Predictions of a model fitted to DFT (not calculations):

| formula | symmetry | theory | mean electron effective mass [m_e] |
|---|---|---|---|
| K2BiHCl6 | Imm2 | ML-r²SCAN+rVV10 | 1.03 |